Please note that all values here are machine-learned estimates of the indicated method's results, not actual calculations or measurements. Some random noise has been added.

Checked the ML-HSE06 defect-defect binding energy for germanium containing Sn on a host lattice site and W at an interstitial site as nearest neighbours (remark: all defects neutral) and got 0.2 eV.
The short answer is that the ML-HSE06 binding energy (drop in energy from two distant neutral defects to one neutral pair) for SiGe containing one Re atom in place of a host Si atom and substitutional Fe on the Si site as nearest neighbours is 0.54 eV.
The ML-HSE06 value of the pairwise binding energy for interstitial Zr immediately neighbouring Al occupying one Ge site in SiGe (remark: all defects neutral) is 1.7 eV.
[ML-HSE06] The total cluster binding energy for the vacancy-centred B2NV cluster in germanium (remark: all defects neutral) is 1.84 eV.
ML-HSE06 pair binding energy for a pair of adjacent defects in Si (Fd-3m) comprising the Mo_Si substitutional defect and interstitial Na (remark: all defects neutral): 1.5 eV.
Q: What is the ML-HSE06 pair binding energy (energy of the isolated neutral defects minus that of the neutral pair) for substitutional Ni on the Ge site as a nearest neighbour of interstitial Hf in SiGe, ordered as zinc blende (the real alloy is random)? A: 2.4 eV.
Evaluating the neutral-state binding energy for a complex of Mo occupying one Ge site and Ba on the Ge sublattice at nearest-neighbour separation in germanium with ML-HSE06 gives 1.9 eV.
ML-HSE06 puts the binding energy for one Hf atom in an interstitial position paired with the Y-on-Ge substitution at nearest-neighbour distance in Ge (Fd-3m) (remark: all defects neutral) at about 2.2 eV.
Turning to the BeN2V cluster in silicon, the ML-HSE06 total neutral-cluster binding energy amounts to 6.7 eV.
